Estimates for ideal, clean interfaces

SrCuAs (10$\bar{1}$2)/t-ZrO$_{2}$ (101) by surrogate r2SCAN+rVV10 => work of separation per unit area 0.99 J/m²
Ga$_{2}$Te$_{5}$ (100)/BaS$_{3}$ (101) by surrogate r2SCAN+rVV10 => work of separation per unit area 0.43 J/m²
AlTaO$_{4}$ (010)/BiF$_{3}$ (010) by surrogate r2SCAN+rVV10 => work of separation per unit area 0.85 J/m²
TiB (210)/Li (110) by surrogate r2SCAN+rVV10 => work of separation per unit area 1.85 J/m²
P63/mmc Zn(0001) on Fd-3m LuRh2(111) by surrogate r2SCAN+rVV10 => work of separation per unit area 3.01 J/m²
Ta$_{3}$AlC$_{2}$ (0001)/AlGaN$_{2}$ (010) [wurtzite (10-10)] by surrogate r2SCAN+rVV10 (remark: this method failed a lab check: work of separation) => work of separation per unit area 4.02 J/m²
NiB (110)/AlB$_{2}$ (10$\bar{1}$2) by surrogate r2SCAN+rVV10 => work of separation per unit area 3.13 J/m²
R-3m Bi4Se3(0001) on Pnma Ni2Ge(101) by surrogate r2SCAN+rVV10 => work of separation per unit area 1.25 J/m²